Estimates from a network trained on simulations for real and hypothetical materials (not calculations)

ML-DFT (r2SCAN) run on RhPd6Cu [Fm-3m] finished: hydrostatic bulk modulus = 189 GPa
ML-DFT (r2SCAN) run on ordered CaGe0.75Si0.25 [Pmm2, orthorhombic] finished: hydrostatic bulk modulus = 51 GPa
ML-DFT (r2SCAN) run on Cu3VSeS3 [R3m, rhombohedral] finished: hydrostatic bulk modulus = 47 GPa
ML-DFT (r2SCAN) run on Ba5Au4In [P4/mmm, tetragonal] finished: hydrostatic bulk modulus = 33 GPa
ML-r2SCAN+rVV10 run on Ra6Cr3InGa2Te10S5 [Cmc2_1, orthorhombic] finished: hydrostatic bulk modulus = 37 GPa
ML-DFT (r2SCAN) run on MgRh6SiBi3 [P-6m2, hexagonal] finished: hydrostatic bulk modulus = 153 GPa
ML-DFT (r2SCAN) run on Mg3Ni12Ti [P1, triclinic] finished: hydrostatic bulk modulus = 164 GPa
ML-DFT (r2SCAN) run on LaV5B6Rh12C2 [R-3m] finished: hydrostatic bulk modulus = 242 GPa
ML-r2SCAN+rVV10 run on ordered Sr2.5Ca0.5Se3.5S0.5 [C2/m, monoclinic] finished: hydrostatic bulk modulus = 45 GPa
ML-r2SCAN+rVV10 run on Eu6FeCo [C2/m] finished: hydrostatic bulk modulus = 22 GPa
ML-DFT (r2SCAN) run on Hf11Ir2Ru3Pt9W3 [Pmmm, orthorhombic] finished: hydrostatic bulk modulus = 229 GPa
ML-DFT (r2SCAN) run on BaNaCo3 [Cmcm, orthorhombic] finished: hydrostatic bulk modulus = 31 GPa
ML-DFT (r2SCAN) run on BaNi3PdB [P6/mmm, hexagonal] finished: hydrostatic bulk modulus = 120 GPa
ML-r2SCAN+rVV10 run on GaTe3Mo2PtSe4 [P1, triclinic] finished: hydrostatic bulk modulus = 33 GPa
ML-DFT (r2SCAN) run on La12Hf2In3N8 [P-3m1] finished: hydrostatic bulk modulus = 81 GPa
ML-r2SCAN+rVV10 run on C15H13N3O2S [P-1, triclinic] finished: hydrostatic bulk modulus = 10 GPa